These calculated values have been blurred a little, so none is exact.

For the Hf_In–V_Ga pair in InGaZnO₄ (IGZO) (P2/m, alloy in an ordered configuration) (remark: Hf_In–v_Ga can rearrange into a lower defect), we find the approximate r2SCAN (-/2-) charge transition level above the VBM to be about 0.42 eV.
Within the approximate PBE0 approximation, the (0/2-) charge transition level above the VBM for the F_O–Hᵢ pair in α-quartz silica (P3₂21) takes the value about 7.26 eV.
The (0/-) charge transition level above the VBM obtained with approximate PBE0 for the N_O–Ti_Mg pair in MgO (magnesium oxide) (Fm3̄m) is about 6.70 eV.
The (-/2-) charge transition level above the VBM that approximate PBE0 assigns to Si on La's site next to a vacancy of O in hexagonal La2O3 (P-3m1) is 4.59 eV.
In the approximate HSE06 description of the Ti_Al–Zr_Al pair in 2H-aluminum nitride, the (0/-) charge transition level above the VBM is about 4.78 eV.
For reference, the approximate PBE0 (+/-) charge transition level above the VBM for the N_O–V_Mg pair in MgO (magnesium oxide) (Fm3̄m) (remark: N_O–v_Mg can rearrange into a lower defect) is about 2.11 eV.
The approximate r2SCAN functional places the (+/0) charge transition level above the VBM for the Cu_Zn–Liᵢ pair in zincite (zinc oxide) at 0.4 eV.
